Estimates, from a fitted model

# ML-estimated fundamental band gap [electron-volts]; ML-estimated Debye θ [kelvins]; ML-estimated volume per atom [Å³]
Al0.2Cu0.55Ge0.8S2: 2.04 311 20.2
europium barium selenide Eu₀.₃Ba₀.₇Se: 2.35 205 33.6
niobium vanadium oxide Nb₀.₄V₀.₆O₂: 1.07 569 10.65
orthorhombic C₄H₁₉Rb₁₉Hg₇N₄O₁₉ (Cmcm): 2.90 169 17.74
In₆Cu₂GeS₁₂: 1.65 253 22.4
Si6H3AsSe2 (C2/c): 1.98 264 20.6
potassium lanthanum silver selenide KLa₂AgSe₄: 2.04 204 28.6
Ca₄P₃H₆C₂BrO₁₂: 6.35 421 11.81
Na0.2Li0.8Br: 7.13 243 22.4
calcium zinc tungsten oxide Ca₂ZnWO₆: 3.61 436 11.70
VIF: 2.95 199 21.9
CsHo(SeO3)2: 4.89 231 18.03
VAg(ClO₄)₂: 2.56 245 14.21
SrCu₃Hf₃.₃Ti₀.₇O₁₂: 2.03 484 11.25
Na₃Ge₀.₀₅Sb₀.₉₅: 1.04 255 29.3
BaSiMnSe4: 2.66 201 28.0
LiSb(PS₃)₂: 2.42 223 22.5
Pb0.98Mn0.02S: 0.49 187 26.0
SmCr0.95Fe0.05O3 (Pnma): 2.79 522 11.27
Ce3Tm2Cu2S2O5: 1.49 323 16.20
lithium lanthanum nickel arsenide Li₃La₀.₉₈Ni₀.₀₂As₂: 0.85 366 19.02
neodymium chromium molybdenum oxide NdCr₀.₉₂Mo₀.₀₈O₃: 2.62 521 11.50
Cs₃In₂Cl₈.₆₄F₀.₃₆: 4.70 154 30.7
Na₂Al₂SiS₆: 4.02 297 22.6
Cu1.5Ag0.1Zn1.25Sn0.98Se4: 1.05 240 23.3
K₃LaMg₆As₃P₃: 1.58 337 25.2
Gd₆Sc₂Cu₂GeS₁₅: 2.01 300 20.5
NaSm(AsS₃)₂: 2.04 241 22.8
potassium copper indium selenide K₀.₉₆Cu₀.₀₄InSe₂: 2.33 178 29.6
Rb5Na6(BO2)11 (C2): 5.62 353 13.13
tantalum cobalt oxide Ta₂Co₂O₇: 2.85 447 11.17
BAs₀.₉₄P₀.₀₆: 1.80 667 13.62